Estimated by a model fitted to DFT

Bi(01-12) [R-3m]/Ta5Si3(211) [I4/mcm] by ML-r²SCAN+rVV10 → work of separation 2 J/m²
Ir(001)/BaO-terminated BaSnO3(001) interface by ML-r²SCAN+rVV10 (remark: this method failed a lab check: a work of adhesion's change between two substrates) → work of separation 1.02 J/m²
Cu(001)/VB(111) interface by ML-r²SCAN+rVV10 (remark: this method has passed no lab check, and failed one on pairs that react) → work of separation 3.83 J/m²
P63/mmc Ti(10-10) on Pm-3m TaIr3(110) by ML-r²SCAN+rVV10 → work of separation 6.31 J/m²
Er2O2Se(0001) [P-3m1]/Ca2ZnN2(110) [I4/mmm] by ML-r²SCAN+rVV10 → work of separation 0.95 J/m²
Ir2P(111) [Fm-3m]/Nb4O5(201) [P42/nmc] by ML-r²SCAN+rVV10 → work of separation 2.43 J/m²
SrSn(010) [Cmcm]/Si(111) [Fd-3m] by ML-r²SCAN+rVV10 (remark: this method failed a lab check: work of separation) → work of separation 1.51 J/m²
Cr3C(011) [Pnma]/ZrB12(100) [Fm-3m] by ML-r²SCAN+rVV10 → work of separation 4.77 J/m²